Neural-network predictions for materials that may not exist (not first-principles results)

Calculations on the Si(111)/CaAu$_{5}$ interface, with As segregation with ML-r2SCAN with HSE06 band edges (remark: this method failed a lab check) yield an E$_{c}$ − E$_{F}$ at the interface of 0.43 eV.
Calculations on the AlN(000$\bar{1}$)/ScPd$_{2}$Ga interface with ML-r2SCAN with HSE06 band edges (remark: this method failed a lab check) yield an E$_{c}$ − E$_{F}$ at the interface of 1.98 eV.
Calculations on the α-Ga$_{2}$O$_{3}$(11$\bar{2}$0)/MgCu$_{2}$ interface with ML-r2SCAN with HSE06 band edges (remark: this method failed a lab check) yield an E$_{c}$ − E$_{F}$ at the interface of 0.65 eV.
With ML-r2SCAN with HSE06 band edges, we obtain for YNi3 on SiGe(001) (remark: this method failed a lab check) an E$_{c}$ − E$_{F}$ at the interface of 0.42 eV.
With ML-r2SCAN with HSE06 band edges, we obtain for the N-terminated diamond(001)/NbCr$_{2}$ interface (remark: this method failed a lab check) an E$_{c}$ − E$_{F}$ at the interface of 3.37 eV.
With ML-r2SCAN with HSE06 band edges, we obtain for Hf2Pd on BAs(110) (remark: this method failed a lab check) an E$_{c}$ − E$_{F}$ at the interface of 1.27 eV.
With ML-r2SCAN with HSE06 band edges, we obtain for Gd3Si5 on ZnO(10-10) (remark: this method failed a lab check; 4f levels left out) an E$_{c}$ − E$_{F}$ at the interface of -0.33 eV.
Calculations on the 6H-SiC(000$\bar{1}$)/ScIn$_{3}$ interface with ML-r2SCAN with HSE06 band edges (remark: this method failed a lab check) yield an E$_{c}$ − E$_{F}$ at the interface of 1.46 eV.
Calculations on the Si(001)/LaB$_{6}$ interface with ML-r2SCAN with HSE06 band edges (remark: this method failed a lab check) yield an E$_{c}$ − E$_{F}$ at the interface of 0.42 eV.
With ML-r2SCAN with HSE06 band edges, we obtain for ScZn12 on Si(110), with segregated Mg (remark: this method failed a lab check) an E$_{c}$ − E$_{F}$ at the interface of 0.43 eV.
Calculations on the α-Ga$_{2}$O$_{3}$(0001)/AuCu interface with ML-r2SCAN with HSE06 band edges (remark: this method failed a lab check) yield an E$_{c}$ − E$_{F}$ at the interface of 1.85 eV.
Calculations on the 6H-SiC(000$\bar{1}$)/MoRh$_{3}$ interface with ML-r2SCAN with HSE06 band edges (remark: this method failed a lab check) yield an E$_{c}$ − E$_{F}$ at the interface of 1.05 eV.